Estimates, from a fitted model

Columns: ML-estimated Debye temperature Θ_D [K]; ML-estimated bulk modulus [GPa]; ML-estimated highest zone-center phonon frequency [meV]; ML-estimated volume per atom [Å³]
LaMn3Ru4O12: 473 195 83 10.91
NbTaInC: 370 190 76 15.42
Pb<sub>1.42</sub>Bi<sub>0.58</sub>Pd: 155 71 18 24.1
OAlNi2: 395 179 59 10.43
NbLi<sub>2</sub>B<sub>2</sub>: 495 65 100 12.77
Ba<sub>3</sub>Li<sub>4</sub>Si<sub>4</sub>: 286 34.1 54 25.0
Co<sub>3</sub>Ge<sub>9</sub>Yb<sub>2</sub>: 299 104 36 16.82
Cs<sub>3</sub>LaTe<sub>4</sub>O<sub>12</sub> (Im-3): 230 38.1 93 19.48
Gd5In3: 188 52 19 28.8
YbAg<sub>2</sub>Sn: 174 75 19 20.8
Ni<sub>0.96</sub>Pd<sub>0.04</sub>S (Fm-3m): 375 111 42 13.95
Zr<sub>5</sub>Te<sub>3</sub>: 240 58 27 24.2
SbMo3S8 (P-6m2): 278 47.7 58 19.38
BiTeCoO4: 257 56 89 15.06
Sn<sub>2</sub>Os<sub>2</sub>O<sub>7</sub>: 438 224 89 11.65
Zn<sub>3</sub>Bi<sub>1.99</sub>Te<sub>0.01</sub>: 157 48.0 22 25.7
La2SeF4: 320 83 52 16.92
TiNi<sub>2</sub>O<sub>4</sub> (Pnma): 573 175 93 10.30
CaP<sub>2</sub>F<sub>12</sub>: 259 16.5 110 13.98
Na<sub>0.92</sub>Al<sub>0.98</sub>Si<sub>1.08</sub>Ga<sub>0.014</sub>: 374 41.7 52 21.3
KNdH<sub>2</sub>S<sub>2</sub>O<sub>9</sub>: 356 45.4 250 12.64
Bi<sub>2</sub>IrPd: 174 114 23 21.3
Na<sub>3</sub>Zn<sub>2</sub>SbO<sub>6</sub>: 477 103 76 11.17
LaCo<sub>0.2</sub>Rh<sub>0.8</sub>Ge<sub>3</sub> (I4mm): 305 100 35 19.38
Mo<sub>5</sub>Ge<sub>1.95</sub>P<sub>1.05</sub>: 443 243 51 14.58
Al<sub>3</sub>SbSe<sub>3</sub>: 264 41.6 50 25.9
YPt0.3Pd0.7Bi: 226 98 21 24.3
Si<sub>3</sub>H<sub>3</sub>O: 356 17.2 260 14.72
Ca<sub>0.87</sub>Sr<sub>0.13</sub>Pd<sub>3</sub>P: 237 116 43 16.94
CaPd<sub>2.88</sub>Cu<sub>0.12</sub>: 274 118 29 17.07
GeClO: 209 16.2 98 21.3
CaPtIn<sub>2</sub>: 225 74 25 22.2